# Values estimated by a neural network (not simulated directly)

* Ca2LaTi6 (P6/mmm): ML-DFT (r2SCAN) mean imaginary dielectric constant ε₂ due to interband transitions at wavelengths of 800 to 2500 nm 38.9
* Sc2WV3 (P63/mmc): ML-DFT (r2SCAN) mean imaginary dielectric constant ε₂ due to interband transitions at wavelengths of 800 to 2500 nm 46.6
* MgBeAl10Ga10 (P6mm): ML-DFT (r2SCAN) mean imaginary dielectric constant ε₂ due to interband transitions at wavelengths of 800 to 2500 nm 108.0
* Sc5MgOs4 (P4/m): ML-DFT (r2SCAN) mean imaginary dielectric constant ε₂ due to interband transitions at wavelengths of 800 to 2500 nm 29.1